Formula	Space group	Functional	Remark	Result
Zr3SnO8	Cmmm	ML-r²SCAN	without LO-TO splitting	highest optical phonon frequency at Γ 760 cm⁻¹
monolayer BiOI on Td-WTe2	-	ML-r²SCAN+rVV10	-	unrelaxed work of separation W_sep 0.21 J m⁻²